# ML estimates (not simulated directly)

[ML-r2SCAN+rVV10 and r2SCAN] Ga₄SnAs₂Se (I4̄2m, No. 121): conduction-band Fröhlich electron–phonon coupling constant = 0.05
[ML-DFT (r2SCAN)] Sr2V2O7 (C2/m): conduction-band Fröhlich electron–phonon coupling constant = 7
[ML-DFT (r2SCAN)] CaLaCuS₃ (Cmcm, No. 63): conduction-band Fröhlich electron–phonon coupling constant = 1.9
[ML-DFT (r2SCAN)] Li₂Ca₃Ta₂O₉ (R32, No. 155): conduction-band Fröhlich electron–phonon coupling constant = 3.3
[ML-DFT (r2SCAN)] Na₂CaP₂O₇ (P1̄, No. 2): conduction-band Fröhlich electron–phonon coupling constant = 3.3
[ML-DFT (r2SCAN)] Ta₄O₇ (P1̄, No. 2): conduction-band Fröhlich electron–phonon coupling constant = 1.0
[ML-r2SCAN+rVV10 and r2SCAN] MgCd₂Te₂S (Imm2, No. 44): conduction-band Fröhlich electron–phonon coupling constant = 0.5
[ML-r2SCAN+rVV10 and r2SCAN] Ba8Bi7P21BrCl3 (P21/m): conduction-band Fröhlich electron–phonon coupling constant = 1.1
[ML-DFT (r2SCAN)] MgCl₂ (Pbcn, No. 60): conduction-band Fröhlich electron–phonon coupling constant = 2.1
[ML-r2SCAN+rVV10 and r2SCAN] MnFe₂H₄C₄I₂N (P1̄, No. 2): conduction-band Fröhlich electron–phonon coupling constant = 3.1
[ML-DFT (r2SCAN)] ZrPa(PO₄)₃ (R3c, No. 161): conduction-band Fröhlich electron–phonon coupling constant = 15
[ML-r2SCAN+U] TiTa₃O₆ (R3̄, No. 148): conduction-band Fröhlich electron–phonon coupling constant = 1.9
[ML-r2SCAN+rVV10 and r2SCAN] CuC₂AsH₂Cl (P4/n, No. 85): conduction-band Fröhlich electron–phonon coupling constant = 1.2
[ML-r2SCAN+rVV10 and r2SCAN] Rb₂Tl₂In₂Se₅ (P2₁/c, No. 14): conduction-band Fröhlich electron–phonon coupling constant = 2.3
[ML-DFT (r2SCAN)] Zr₂CoIrSb₂ (I4̄2d, No. 122): conduction-band Fröhlich electron–phonon coupling constant = 0.5
[ML-DFT (r2SCAN)] BaYO(BO₃) (P6̄, No. 174): conduction-band Fröhlich electron–phonon coupling constant = 3.0